Task: estimate the ML-r2SCAN+rVV10 shifted to the HSE06 gap result for CeP2O6F2 (space group P-3m1).
Answer: ordinary refractive index at 589 nm 1.9

Task: estimate the ML-r2SCAN+U+rVV10 shifted to the HSE06 gap result for Sr4At2Br3Cl3 (space group I4/mmm).
Answer: ordinary refractive index at 589 nm 1.9

Q: What does ML-r2SCAN+rVV10 shifted to the HSE06 gap give for CsYSnCl6 (space group P312)?
A: The ordinary refractive index at 589 nm is 1.8.

Task: estimate the ML-r2SCAN+rVV10 shifted to the HSE06 gap result for ordered Ba0.625Ca0.375Te (space group R-3m).
Answer: ordinary refractive index at 589 nm 2.6

Q: What does ML-r2SCAN+rVV10 shifted to the HSE06 gap give for Tl2Zr(AsO3)2 (space group R-3m)?
A: The ordinary refractive index at 589 nm is 2.3.

Task: estimate the ML-r2SCAN shifted to the HSE06 gap result for TlCuMnSe2 (space group I-4m2).
Answer: ordinary refractive index at 589 nm 3.5

Q: What does ML-r2SCAN shifted to the HSE06 gap give for HfGe3O8 (space group I-42m)?
A: The ordinary refractive index at 589 nm is 1.9.

Task: estimate the ML-r2SCAN+U shifted to the HSE06 gap result for Cu3SbMo2O10 (space group P-4).
Answer: ordinary refractive index at 589 nm 3.0

Task: estimate the ML-r2SCAN+rVV10 shifted to the HSE06 gap result for zinc pertechnetate (ZnTc2O8) (space group P-3m1).
Answer: ordinary refractive index at 589 nm 2.2

Q: What does ML-r2SCAN shifted to the HSE06 gap give for Ca4La2Ti3Nb2O18 (space group R-3m)?
A: The ordinary refractive index at 589 nm is 2.3.

Q: What does ML-r2SCAN shifted to the HSE06 gap give for Fr2AsOCl5 (space group I4mm)?
A: The ordinary refractive index at 589 nm is 1.8.

Task: estimate the ML-r2SCAN+rVV10 shifted to the HSE06 gap result for In2SiSe (space group I-42d).
Answer: ordinary refractive index at 589 nm 4.0

Task: estimate the ML-r2SCAN shifted to the HSE06 gap result for MgTa2O6 (space group P42/mnm).
Answer: ordinary refractive index at 589 nm 2.1

Task: estimate the ML-r2SCAN+rVV10 shifted to the HSE06 gap result for CsHgAsBr6 (space group P312).
Answer: ordinary refractive index at 589 nm 2.2

Task: estimate the ML-r2SCAN shifted to the HSE06 gap result for Tl2NaPdCl6 (space group I4/mmm).
Answer: ordinary refractive index at 589 nm 2.3

Q: What does ML-r2SCAN+rVV10 shifted to the HSE06 gap give for EuHBr2 (space group P63/mmc)?
A: The ordinary refractive index at 589 nm is 2.0.

Q: What does ML-r2SCAN shifted to the HSE06 gap give for Ba3Lu2MoO9 (space group P-3m1)?
A: The ordinary refractive index at 589 nm is 2.2.

Q: What does ML-r2SCAN+U shifted to the HSE06 gap give for Ni2Sc2O5 (space group P-3)?
A: The ordinary refractive index at 589 nm is 2.1.

Task: estimate the ML-r2SCAN+U shifted to the HSE06 gap result for CaFe12O19 (space group P63/mmc).
Answer: ordinary refractive index at 589 nm 2.4

Q: What does ML-r2SCAN shifted to the HSE06 gap give for AlFeAg2Se2O2 (space group I-42d)?
A: The ordinary refractive index at 589 nm is 3.2.

Q: What does ML-r2SCAN shifted to the HSE06 gap give for K3LaSi2O7 (space group P63/mcm)?
A: The ordinary refractive index at 589 nm is 1.6.

Task: estimate the ML-r2SCAN+rVV10 shifted to the HSE06 gap result for LiCu5Br6 (space group P3m1).
Answer: ordinary refractive index at 589 nm 2.1

Q: What does ML-r2SCAN+rVV10 shifted to the HSE06 gap give for Nb3GdBrCl6 (space group P3m1)?
A: The ordinary refractive index at 589 nm is 2.7.

Task: estimate the ML-r2SCAN shifted to the HSE06 gap result for BaSbAsO6 (space group P312).
Answer: ordinary refractive index at 589 nm 1.8

Q: What does ML-r2SCAN shifted to the HSE06 gap give for K3YSi2O7 (space group P63/mcm)?
A: The ordinary refractive index at 589 nm is 1.6.

Task: estimate the ML-r2SCAN shifted to the HSE06 gap result for CaMg2ZnH8 (space group P-3m1).
Answer: ordinary refractive index at 589 nm 2.0

Q: What does ML-r2SCAN+rVV10 shifted to the HSE06 gap give for ordered K1.5Na1.5Bi (space group P-3m1)?
A: The ordinary refractive index at 589 nm is 3.2.

Q: What does ML-r2SCAN+U shifted to the HSE06 gap give for Mg2FeSbO6 (space group R3)?
A: The ordinary refractive index at 589 nm is 2.0.

Q: What does ML-r2SCAN+rVV10 shifted to the HSE06 gap give for RhSeCl (space group P3m1)?
A: The ordinary refractive index at 589 nm is 3.6.

Q: What does ML-r2SCAN shifted to the HSE06 gap give for CaMgBe2H8 (space group P-3)?
A: The ordinary refractive index at 589 nm is 1.9.

Task: estimate the ML-r2SCAN+U shifted to the HSE06 gap result for CaYCuFeO5 (space group P4mm).
Answer: ordinary refractive index at 589 nm 2.4

Task: estimate the ML-r2SCAN shifted to the HSE06 gap result for silver gallate (AgGaO2) (space group P63/mmc).
Answer: ordinary refractive index at 589 nm 2.3